Surrogate-model predictions for real and hypothetical materials (not calculations)

Calculations on a trigonal Ge2Sb2Te5(0001)/cubic Lu2O3(110) heterostructure with ML-r2SCAN+rVV10 with HSE06 band edges yield a valence band lineup (film measured from the substrate) of 1.74 eV.

With an ML model of the study of a defect (r2SCAN+rVV10, against HSE06's band edges), we obtain for interstitial H in cubic ordered In0.75Ga0.25As (P-43m) (remark: further charges may be stable) a defect formation energy for a midgap Fermi level, minimized over the allowed atomic chemical potentials of 1.52 eV.